Estimates, from a fitted model

# ML-estimated mean atomic volume [Å³ per atom]; ML-estimated Debye temperature [K]; ML-estimated room-temperature thermal conductivity [W/m·K]; ML-estimated highest phonon frequency [cm⁻¹]; ML-estimated bulk modulus [GPa]
Ba₅Dy₈Mn₄O₂₁ | 14.6, 350, 1.8, 670, 124
H₃MoO₇V | 11.7, 320, 2.0, 2300, 30.8
NdH5CNO2F2 | 9.7, 330, 1.0, 3300, 35.8
Ba2Sr2FeCuO6 | 15.8, 330, 1.6, 660, 98
PH₃CsC₂O₃ | 14.3, 220, 1.3, 2900, 14.3
Bi₂Mg₂Sr | 32, 230, 3.8, 220, 36.5
Cs₂H₁₂Mo₂NiO₁₄ | 12.4, 260, 1.2, 2900, 22.5
BrErH₂O₂ | 12.7, 310, 1.7, 2300, 57
CdNa₂S₆Sn₂ | 26, 200, 1.2, 380, 23.7
Ge₄STl₆ | 26, 130, 5.7, 230, 38.3
EuRhGa4O2 | 15.9, 280, 6.5, 440, 98
ZrCr5Si3 | 13.3, 580, 6.2, 460, 162
GeCu | 15.1, 330, 53, 250, 102
H₆AgPt₄C₆Cl | 12.7, 210, 4.1, 3000, 41.5
Sr3Eu2As4O12 | 15.6, 320, 2.3, 780, 70
Gd₃O₁₂S₃Sr₃Ti₅ | 14.3, 420, 2.3, 660, 114